Rough figures, taken from calculations and perturbed at random

According to approximate HSE06, the complex formed by a vacant gallium site and a zinc-on-gallium substitution in GaAs (remark: Zn_Ga–v_Ga can rearrange into a lower defect) has a (−2/−3) defect level above the top of the valence band of 0.45 eV. According to approximate HSE06, Sr on Zr's site next to a vacancy of O in monoclinic ZrO2 (P21/c) has a (0/−1) defect level above the top of the valence band of 4.29 eV. At the approximate HSE06 level, Ge on Al's site next to O on N's site in wurtzite AlN (P63mc) shows an E_b (positive if bound) for neutral pair from neutral constituents of 2.86 eV. According to approximate HSE06, the complex formed by a magnesium-on-silicon substitution and a magnesium-on-silicon substitution in alpha-quartz SiO2 (P3221) (remark: Mg_Si–Mg_Si(-3) may not be converged; Mg_Si–Mg_Si can rearrange into a lower defect) has an E_b (positive if bound) for (Mg_Si-Mg_Si)^{-3} formed from Mg_Si^{-2} + Mg_Si^{-1} of -0.4 eV. At the approximate HSE06 level, the complex formed by a substitutional silicon impurity and a substitutional aluminum impurity in Ge shows an E_b (positive if bound) for neutral pair from neutral constituents of 0.2 eV. At the approximate HSE06 level, the complex formed by a manganese-on-gallium substitution and a lithium-on-gallium substitution in GaN shows an E_b (positive if bound) for neutral pair from neutral constituents of 1.91 eV. According to approximate HSE06, Mg on Hf's site next to N on O's site in monoclinic HfO2 (P21/c) has an E_b (positive if bound) for (Mg_Hf-N_O)^{0} formed from Mg_Hf^{-2} + N_O^{+2} of 1.61 eV. According to approximate HSE06, C on Si's site next to Mg on Si's site in β-Si3N4 (P63/m) has an E_b (positive if bound) for (C_Si-Mg_Si)^{-2} formed from C_Si^{0} + Mg_Si^{-2} of 0.4 eV. According to approximate r²SCAN, interstitial tin (Sn_i) diffusion in hexagonal La2O3 (q=0) has a migration barrier in the (0 0 1) plane of 0.92 eV. At the approximate HSE06 level, C on B's site next to Si on B's site in h-BN (P63/mmc) shows an E_b (positive if bound) for Fermi level in the middle of the gap of -0.58 eV. At the approximate HSE06 level, the complex formed by interstitial hydrogen and interstitial hydrogen in rhombohedral AlLaO3 (R-3c) (remark: at or just beyond a band edge in HSE06) shows a (0/−2) defect level above the top of the valence band of 5.15 eV. At the approximate r²SCAN level, interstitial silicon (Si_i) diffusion in fluorite-type CaF2 (q=0) shows a 3D migration energy barrier E_m of 0.52 eV.